ML estimates for materials that may not exist.

ML-r2SCAN+U on a learned potential's paths predicts that O migration by the vacancy mechanism in Sr3Sc2O7 [I4/mmm] (charge: -2, path: the easiest) has a migration barrier of 0.8 eV.

ML-r2SCAN on a learned potential's paths predicts that V<sub>Ge</sub> migration in orthorhombic La<sub>4</sub>Ir<sub>14</sub>Ge<sub>23</sub> [Cmmm] (path: the easiest) has a migration barrier of 1.6 eV.

ML-r2SCAN on a learned potential's paths predicts that V<sub>Co</sub> migration in orthorhombic CoNi<sub>3</sub>As<sub>2</sub> [Ibam] (path: the easiest) has a migration barrier of 1.8 eV.

ML-HSE06 on a learned potential's paths gives V<sub>O</sub> migration in cubic LaY<sub>3</sub>O<sub>6</sub> [Ia-3] (ion charge: -2, path: the easiest) a migration barrier of 0.8 eV.

ML-r2SCAN+U on a learned potential's paths predicts that calcium hopping between interstitial positions in orthorhombic CaNi<sub>2</sub>La(PO<sub>4</sub>)<sub>3</sub> [Imma] (ion charge: 2, path: the easiest) has a migration barrier of 0.6 eV.

ML-r2SCAN on a learned potential's paths predicts that Vac<sub>V</sub> migration in tetragonal Ti<sub>2</sub>V<sub>4</sub>BC [P-42m] (path: the easiest) has a migration barrier of 1.7 eV.

ML-r2SCAN on a learned potential's paths gives V<sub>Pt</sub> migration in cubic Y<sub>2</sub>CoPt [Fm-3m] (path: the easiest) a migration barrier of 2.2 eV.

ML-r2SCAN+rVV10 on a learned potential's paths gives fluorine hopping between interstitial positions in tetragonal Sr<sub>5</sub>Sb<sub>3</sub>F [I4/mcm] (ion charge: -1, path: the easiest) a migration barrier of 0.7 eV.